Learned estimates of DFT results for possibly hypothetical materials

With ML-r2SCAN+rVV10, we obtain for ZrC(100) [Fm-3m]/Sb2S3(100) [Pnma] (remark: this method failed a lab check) a work per unit area to separate the interface into two free surfaces of 0.62 J/m².
Calculations on ZrTe3(001) [P2_1/m]/AuSn(10-10) [P6_3/mmc] with ML-r2SCAN+rVV10 (remark: this method failed a lab check) yield a work per unit area to separate the interface into two free surfaces of 0.59 J/m².
With ML-r2SCAN+rVV10, we obtain for YP(100) [Fm-3m]/Cr(100) [Im-3m] (remark: this method failed a lab check) a work per unit area to separate the interface into two free surfaces of 2.00 J/m².
Calculations on YH2(111) [Fm-3m]/Te(10-10) [P3_121] with ML-r2SCAN+rVV10 (remark: this method failed a lab check) yield a work per unit area to separate the interface into two free surfaces of 1.54 J/m².
Calculations on Ag(111) [Fm-3m]/LaYO3(001) [Pnma] with ML-r2SCAN+rVV10 (remark: this method failed a lab check) yield a work per unit area to separate the interface into two free surfaces of 0.96 J/m².
Calculations on Nb5Te4(100) [I4/m]/SrZn2P2(10-11) [P-3m1], coincidence cell 3 with ML-r2SCAN+rVV10 (remark: this method failed a lab check) yield a work per unit area to separate the interface into two free surfaces of 0.27 J/m².
Calculations on CaF2(111) [Fm-3m]/Ge2Sb2Te5(0001) [P-3m1] with ML-r2SCAN+rVV10 (remark: this method failed a lab check) yield a work per unit area to separate the interface into two free surfaces of 0.23 J/m².
Calculations on SrO2(001) [I4/mmm]/SnO(001) [P4/nmm] with ML-r2SCAN+rVV10 (remark: this method failed a lab check) yield a work per unit area to separate the interface into two free surfaces of 0.36 J/m².
With ML-r2SCAN+rVV10, we obtain for SrSi6N8(010) [Imm2]/Ca4Al6O13(100) [I-43m] (remark: this method failed a lab check) a work per unit area to separate the interface into two free surfaces of 1.68 J/m².
With ML-r2SCAN+rVV10, we obtain for Be(0001) [P6_3/mmc]/AgScO2(01-12) [R-3m] (remark: this method failed a lab check) a work per unit area to separate the interface into two free surfaces of 1.68 J/m².
Calculations on LaRh2(111) [Fd-3m]/V3B2(201) [P4/mbm] with ML-r2SCAN+rVV10 (remark: this method failed a lab check) yield a work per unit area to separate the interface into two free surfaces of 3.43 J/m².
With ML-r2SCAN+rVV10, we obtain for Fddd Sc2Se3(001) on P63cm GdInO3(10-10) (remark: this method failed a lab check) a work per unit area to separate the interface into two free surfaces of 1.37 J/m².
With ML-r2SCAN+rVV10, we obtain for TiW(110) [Fd-3m] [bcc (110)]/SiO2(001) [I-42d] (remark: this method failed a lab check) a work per unit area to separate the interface into two free surfaces of 2.74 J/m².
With ML-r2SCAN+rVV10, we obtain for Rh(111) [Fm-3m]/RuB2(100) [Pmmn] (remark: this method failed a lab check) a work per unit area to separate the interface into two free surfaces of 4.73 J/m².
Calculations on P213 PtAl(111) on Fd-3m LiGa(111) with ML-r2SCAN+rVV10 (remark: this method failed a lab check) yield a work per unit area to separate the interface into two free surfaces of 2.54 J/m².
With ML-r2SCAN+rVV10, we obtain for CdZnTe2(100) [P-4m2] [zincblende (110)]/CaBr2(010) [Pnnm] (remark: this method failed a lab check) a work per unit area to separate the interface into two free surfaces of 0.29 J/m².
Calculations on Pr2O2Se(0001) [P-3m1]/GaAs(111)B [F-43m] with ML-r2SCAN+rVV10 (remark: this method failed a lab check) yield a work per unit area to separate the interface into two free surfaces of 1.02 J/m².
Calculations on Fddd TiGe2(010) on P-31c Ti3O(0001) with ML-r2SCAN+rVV10 (remark: this method failed a lab check) yield a work per unit area to separate the interface into two free surfaces of 3.78 J/m².
With ML-r2SCAN+rVV10, we obtain for P63/mcm Hf5Si3(10-10) on Fm-3m ZrO2(111) (remark: this method failed a lab check) a work per unit area to separate the interface into two free surfaces of 2.38 J/m².
With ML-r2SCAN+rVV10, we obtain for LiF(100) [Fm-3m]/Mg2V2O7(001) [P-1] (remark: this method failed a lab check) a work per unit area to separate the interface into two free surfaces of 0.53 J/m².
With ML-r2SCAN+rVV10, we obtain for GaSe(0001) [P6_3/mmc]/SrO(100) [Fm-3m], coincidence cell 2 (remark: this method failed a lab check) a work per unit area to separate the interface into two free surfaces of 0.31 J/m².
Calculations on CsF(100) [Fm-3m]/Ca3BiN(110) [Pm-3m] with ML-r2SCAN+rVV10 (remark: this method failed a lab check) yield a work per unit area to separate the interface into two free surfaces of 0.69 J/m².
Calculations on Pna21 ZnGeN2(010) on I4mm Pb2ZrTiO6(100) [perovskite (110)] with ML-r2SCAN+rVV10 (remark: this method failed a lab check) yield a work per unit area to separate the interface into two free surfaces of 2.42 J/m².
With ML-r2SCAN+rVV10, we obtain for HfB2(10-11) [P6/mmm]/Fe3Si(100) [Fm-3m] (remark: this method failed a lab check) a work per unit area to separate the interface into two free surfaces of 4.31 J/m².